Compound  Method  Shortest distance across [Å]
Pm-3m SrMg(110) on Pmn21 Cu2HgSiS4(010)  ML-r2SCAN+rVV10  2.5
P-3m1 Ti2O(0001) on R-3m SrUO4(01-12), fit 3  ML-r2SCAN+rVV10  1.9
Fm-3m AgCl(100) on Fm-3m Ca(111)  ML-r2SCAN+rVV10  2.6
F-43m TiPtGe(100) on F-43m ZnSe(110)  ML-r2SCAN+rVV10  2.5
YTaO4(001) covered by hexagonal YSi2(10-11)  ML-r2SCAN+rVV10  1.9
tetragonal MoO2(100) covered by Ge(100)  ML-r2SCAN+rVV10  1.9
CaMg2N2(0001) covered by Cs2O(10-14)  ML-r2SCAN+rVV10  2.0
CuScS2(11-20) covered by MgRh2O4(100)  ML-r2SCAN+rVV10  1.9
t-HfO2(100) covered by SrSn(001)  ML-r2SCAN+rVV10  2.4
F-43m CdTe(110) on P42/mnm MgF2(110)  ML-r2SCAN+rVV10  2.5
Nb(110) covered by TaO2(100)  ML-r2SCAN+rVV10  2.1
SrHg(100) covered by V(110), coincidence cell 2  ML-r2SCAN+rVV10  2.7